Estimates, from a fitted model

Columns: ML-estimated dielectric constant; ML-estimated band gap [eV]; ML-estimated modulus of compression [GPa]; ML-estimated characteristic Debye temperature [kelvin]; ML-estimated heat of formation [eV/at.]
Fe₀.₉₃O₀.₉₂S₀.₀₈ | 20.4 1.24 157 448 -1.4
LiNb₀.₇₈Sb₀.₂₂S₃ | 18.8 1.55 37.2 278 -1.0
MoNiSe₄ | 15.8 0.45 49.4 229 -0.44
Br₁₅Cs₉Tb₂ | 6.5 5.49 13.2 121 -2.2
Ba4SmAl3O10 | 14.9 5.57 99 379 -3.4
Cl₇Hg₅ | 12.6 3.52 15.5 115 -0.75
Cl₃Cu | 5.5 1.78 12.7 180 -0.59
SrSn(GeO3)3 | 8.7 4.64 104 416 -2.2
O₉Si₃SnSr | 7.3 6.01 121 540 -3.0
Ga₃NdO₁₀Sr₄ | 13.5 4.75 100 404 -2.9
Pr₀.₉Sr₀.₁MnS₃ | 21.0 1.22 71 304 -1.7
MnMo2O6 | 15.0 1.66 103 391 -2.0
As₂Be₂Eu (space group #164) | 14.2 1.02 65 354 -0.79
Dy0.95Ce0.018NbBa2Gd0.05O6.04 | 41.0 3.86 147 426 -3.4
GeNb4Fe4O15 | 23.2 1.61 170 493 -2.3
Ge2LiMnO6 | 10.1 2.23 102 471 -2.0
Si₀.₂₅Ge₀.₇₅O₂ (space group #152) | 6.0 5.98 47.0 401 -2.2
Sr3Nb2NiO9 | 29.5 3.27 151 471 -3.0
K₃O₄Sb | 7.6 3.66 42.3 298 -1.9
Br₃N | 4.89 2.75 8.0 121 0.20
CuO₇Si₂Sr₂ | 7.9 3.25 99 460 -2.9
Dy₂O₈Si₂Sr | 10.6 6.64 119 461 -3.6
TaFeGeO6 | 21.5 2.53 168 496 -2.3
FeO₄Rb₂Ti | 10.3 2.09 56 298 -2.3
Ba3LaSb3O12 | 16.6 3.81 117 388 -2.6
CaSrAl4O8 | 9.8 6.64 101 556 -3.5
O₈SeW₃ | 22.3 1.83 77 291 -2.0
SrZr0.65Hf0.35O3 | 32.7 5.34 154 509 -3.7
AgLiMoO₄ | 8.0 3.32 65 258 -1.7
Br₃Eu₂Na₃O₁₂ | 8.3 2.67 42.4 280 -1.4
K₂Mo₇O₂₂ | 16.9 2.36 49.5 344 -2.0